Machine-learning estimates, not calculations

Task: estimate the surrogate r2SCAN+rVV10 result for CuAu(101) on a Si-terminated Mo5Si3(110) (W5Si3 structure) substrate (remark: this method has passed no lab check, and failed one on pairs that react).
Answer: work of interfacial separation per unit area 2.55 J m-2

Q: What does surrogate r2SCAN+rVV10 give for TiSi2(010) [Fddd] with an Ag(110) overlayer?
A: The interface separation energy is 1.93 J m-2.

Task: estimate the surrogate r2SCAN+rVV10 result for Sr(10-10) with a Pd2Si(11-21) overlayer.
Answer: interface separation energy 2.13 J m-2

Task: estimate the surrogate r2SCAN+rVV10 result for Nb3Sn(110) with a Cu(100) overlayer.
Answer: interface separation energy 3.9 J m-2